# Values estimated by a neural network for real and hypothetical materials (not simulated directly)

Task: estimate the ML-r2SCAN result for trigonal Ra3Hf2TiO9 (space group P-3m1).
Answer: strongest infrared line's intensity 7508 km/mol

Q: What does ML-r2SCAN give for rhombohedral Hf2GeTe2 (space group R-3m)?
A: The states at Fermi level with spin-orbit coupling is 0.208 per eV per atom.